Surrogate-model predictions

β-Ga2O3 in C2/m, Ag on Ga's site next to Si on Ga's site
functional: ML-HSE06 hybrid DFT
remark: shallow levels aren't counted
transition level above valence band (+1/0): 1.18 eV

β-Si3N4, As–As defect pair (AsSi–AsSi)
functional: ML-predicted HSE06 hybrid DFT
remark: shallow levels aren't counted
transition level above valence band (+2/0): 2.64 eV

hafnon (HfSiO4), Zr–Zr defect pair (ZrHf–ZrSi)
functional: ML-predicted HSE06 hybrid DFT
remark: shallow levels aren't counted
transition level above valence band (-2/-3): 7.18 eV

zinc-blende GaAs, S–Ta defect pair (SAs–TaGa)
functional: ML-estimated HSE06 hybrid DFT
binding energy (positive if they attract) (between neutral defects): 0.38 eV

4H-SiC, Lu–vacancy defect pair (LuC–VSi)
functional: estimated HSE06 hybrid DFT
binding energy (positive if they attract) (Lu_C(0) + v_Si(-1) → Lu_C–v_Si(-1)): 5.28 eV

N1 Ti1 in Fm-3m, #225, vacancy-mediated Cl diffusion on the Ti sublattice, rock-salt
functional: estimated r2SCAN meta-GGA
migration barrier: 4.01 eV

m-HfO2, Li–N defect pair (Li_{Hf}–N_{i})
functional: ML-HSE06 hybrid DFT
binding energy (positive if they attract) (Li_Hf(0) + N_i(+2) → Li_Hf–N_i(+2)): 2.96 eV

Si in Fd-3m, #227, Mg_{i} migration, diamond-cubic, net charge 0
functional: surrogate HSE06 hybrid DFT
migration barrier: 1.35 eV

HfZrO4 in Pc, Ag on Zr's site next to Na on Zr's site, an ordered alloy
functional: ML-HSE06 hybrid DFT
binding energy (positive if they attract) (between neutral defects): 1.07 eV

cubic BAs, Ga–La defect pair (GaB–LaB)
functional: surrogate HSE06 hybrid DFT
binding energy (positive if they attract) (Ga_B(0) + La_B(0) + h⁺ → Ga_B–La_B(+1)): -0.1 eV

InGaZnO4 in P2/m, Ga on Zn's site next to interstitial Cr, an ordered alloy
functional: surrogate HSE06 hybrid DFT
binding energy (positive if they attract) (Ga_Zn(+1) + Cr_i(+1) → Ga_Zn–Cr_i(+2)): -0.4 eV

α-quartz SiO2 in P3221, F on O's site next to interstitial K
functional: ML-estimated HSE06 hybrid DFT
binding energy (positive if they attract) (F_O(-1) + K_i(+1) → F_O–K_i(0)): 1.78 eV